These calculated values have been blurred a little, so none is exact

We ran approximate r2SCAN on Zn_Y–V_Y pair in the -4 charge state in Y2O3 (space group Ia-3) (bixbyite) (remark: The guest and the vacancy have formal charges of one sign, so they may repel, and be kept together only by the definition) and found that its migration enthalpy (in all three dimensions) is 2.24 eV.

We ran approximate r2SCAN on Mn in interstitial configuration carrying total charge +1 in SiC (3C) (remark: At the highest saddle the closed shell isn't the lowest electronic state; If the spin changes on the way, to 4 unpaired electrons, the barrier in r2SCAN could be as low as 2.45 eV; If the spin changes on the way, to 4 unpaired electrons, the barrier in HSE06 could be as low as 2.24 eV; If the spin changes on the way, to 2 unpaired electrons, the barrier in r2SCAN in the smaller cell could be as low as 3.25 eV) and found that its migration barrier (in all three dimensions) is 3.94 eV.

When interstitially diffusing Sn carrying total charge +4 in ZrO2 (space group P21/c) (monoclinic) is calculated with approximate r2SCAN, the rate-limiting migration barrier (along [1 0 1]) is 2.41 eV.

We ran approximate r2SCAN on F_O + V_O complex [+3] in HfSiO4 (space group I41/amd) (zircon-type) (remark: The guest and the vacancy have formal charges of one sign, so they may repel, and be kept together only by the definition; The r2SCAN search in 324 sites also met a path whose top is at only about 1.7 eV) and found that its kinetic barrier to long-range diffusion (in all three dimensions) is 2.47 eV.

When mobile interstitial Fe in charge state 0 in WSe2 (space group P63/mmc) (bulk 2H, unpaired electrons: 2) is calculated with approximate r2SCAN, the migration enthalpy (within the (0 0 1) plane) is 0.78 eV.

We ran approximate r2SCAN on interstitial As carrying total charge +5 in polar orthorhombic HfO2 and found that its hopping barrier for long-range diffusion (along [0 0 1]) is 2.32 eV.

When Cr_int in the +3 charge state in SnO2 (space group P42/mnm) (rutile, unpaired electrons: 3) is calculated with approximate HSE06 (remark: By the program's test, r2SCAN's top is a crossing of two electronic states, and not a smooth saddle), the hopping barrier for long-range diffusion (along [0 0 1]) is 1.52 eV.

We ran approximate r2SCAN on interstitial Zr with charge +4 in AlN (space group P63mc) (wurtzite) (remark: In r2SCAN a form with the displaced host atom further from the guest, or the host further rearranged, lies up to 0.6 eV below the lowest compact form) and found that its hopping barrier for long-range diffusion (within the (0 0 1) plane) is 1.98 eV.

When Ge_Si bound to a nearest-neighbour Si vacancy carrying total charge 0 in silicon is calculated with approximate r2SCAN, the hopping barrier for long-range diffusion (in all three dimensions) is 0.85 eV.

When N(O) diffusing via V(O) in the +1 charge state in LaAlO3 (space group R-3c) (rhombohedral) is calculated with approximate r2SCAN, the migration enthalpy (in all three dimensions) is 0.9 eV.

We ran approximate r2SCAN on migration of interstitial Ar in ZnSe (space group F-43m) (zinc-blende, charge 0) and found that its kinetic barrier to long-range diffusion (in all three dimensions) is 0.18 eV.

We ran approximate r2SCAN on Fe interstitial in the +1 charge state in Si3N4 (β-phase, unpaired electrons: 3) and found that its migration barrier (along [0 0 1]) is 0.49 eV.

When Zr migration by the interstitial mechanism in Al2O3 (space group R-3c) (corundum, charge +4) is calculated with approximate HSE06 (remark: 2 of the search's elastic bands or relaxations gave no result, which could hide a lower path), the migration energy (in all three dimensions) is 4.81 eV.

When the -2 state of Sn substituting Ga and migrating via a Ga vacancy in GaP (zinc-blende) is calculated with approximate r2SCAN, the migration energy (in all three dimensions) is 2.21 eV.

When O interstitial in Al (space group Fm-3m) (fcc) is calculated with approximate r2SCAN, the rate-limiting migration barrier (in all three dimensions) is 0.9 eV.

We ran approximate r2SCAN on interstitial C carrying total charge 0 in zinc-blende BAs (unpaired electrons: 2) (remark: If the spin changes on the way, to 0 unpaired electrons, the barrier in r2SCAN could be as low as 0.84 eV; If the spin changes on the way, to 0 unpaired electrons, the barrier in HSE06 could be as low as 0.78 eV) and found that its migration barrier (in all three dimensions) is 0.82 eV.

When F atom at an interstitial site, q = -1 in litharge-type SnO is calculated with approximate r2SCAN, the migration barrier (within the (0 0 1) plane) is 0.22 eV.

We ran approximate r2SCAN on As_int, q = -1 in YOF (rhombohedral) (remark: The lowest form's or the saddle's largest moves, in the smaller cell and then in HSE06, add up to over 0.8 Å, so HSE06's value is less sure) and found that its migration enthalpy (in all three dimensions) is 1.16 eV.

We ran approximate HSE06 on interstitially diffusing Ca in charge state +2 in ZnTe (zinc-blende) and found that its diffusion barrier (in all three dimensions) is 1.22 eV.